Estimated by a model fitted to DFT

CoSi2 in Fm-3m, Hf migration by the vacancy mechanism, fluorite-type, on Si's site, paired with a vacancy of Si; ML-DFT (r2SCAN); migration barrier: 2.21 eV
In₂O₃ in #206, Vac_{In}-mediated K_{In} diffusion, bixbyite, q = -5; surrogate DFT (r2SCAN); migration barrier: 2.26 eV
HfO2 in P21/c, Se migration by the interstitial mechanism, monoclinic, charge 0; ML-estimated DFT (r2SCAN); migration barrier: 1.98 eV
ZrSiO₄ in #141, silver diffusing interstitially, zircon-type, q = +2; ML-predicted DFT (r2SCAN); migration barrier: 0.24 eV